Estimates from a network trained on simulations for known or invented materials.

With ML-DFT-r2SCAN, we obtain for the Ba-W-Al compound BaW$_{7}$Al$_{5}$ [Imm2] a mass density of 11.2 g cm⁻³.